Calculated results with some random noise added

approximate HSE06 run on 2H-tungsten disulfide (P6₃/mmc), vacancy on the tungsten sublattice next to a hydrogen interstitial finished: binding energy (positive if they attract) (v_W(-1) + H_i(+1) → v_W–H_i(0)) = 1.83 eV
approximate HSE06 run on m-zirconia, lanthanum dopant on a zirconium site next to a nitrogen dopant on an oxygen site (remark: the host may rearrange around La_Zr–N_O(+5); La_Zr–N_O(+5) may not be converged) finished: binding energy (positive if they attract) (La_Zr(0) + N_O(+5) → La_Zr–N_O(+5)) = 1.57 eV
approximate HSE06 run on wurtzite BeO (P63mc), vacancy of Be next to a vacancy of O (remark: v_Be–v_O(-4) is lower with its parts further apart; v_Be–v_O(-4) may not be converged) finished: binding energy (positive if they attract) (v_Be(-2) + v_O(-2) → v_Be–v_O(-4)) = -2.03 eV
approximate HSE06 run on bixbyite indium oxide (Ia3̄), magnesium dopant on an indium site next to a titanium dopant on an indium site finished: binding energy (positive if they attract) (Mg_In(0) + Ti_In(+1) → Mg_In–Ti_In(+1)) = 0.65 eV
approximate HSE06 run on monoclinic gallium oxide, magnesium dopant on a gallium site next to a sulfur dopant on an oxygen site (remark: S_O(+4) may not be converged; the host may rearrange around S_O(+4)) finished: binding energy (positive if they attract) (Mg_Ga(-1) + S_O(+4) → Mg_Ga–S_O(+3)) = 2.36 eV
approximate HSE06 run on HfSiO4 (I41/amd), La on Hf's site next to interstitial H finished: binding energy (positive if they attract) (between neutral defects) = 5.8 eV
approximate HSE06 run on GaAs (gallium arsenide), beryllium dopant on a gallium site next to a lithium interstitial finished: binding energy (positive if they attract) (between neutral defects) = 1.61 eV
approximate HSE06 run on monoclinic hafnium oxide (P2₁/c), tantalum dopant on a hafnium site next to a zirconium dopant on a hafnium site finished: binding energy (positive if they attract) (between neutral defects) = 0.6 eV